Surrogate-model predictions

## cubic Rb2PtCl6 (100)/SiO2 (001) (I-42d)
surrogate r2SCAN+rVV10 results
work of separation: 1.03 J/m²

## cubic LuPd (110)/SiO2 (101) (I-42d)
surrogate r2SCAN+rVV10 results
remark: this method failed a lab check: work of separation
work of separation: 2.87 J/m²

## Pm-3m Pd3Sn(111) on Pmmn Cu3Sn(100)
surrogate r2SCAN+rVV10 results
work of separation: 2.71 J/m²

## tetragonal PdHg (111)/hexagonal NbN (10-10)
surrogate r2SCAN+rVV10 results
work of separation: 1.57 J/m²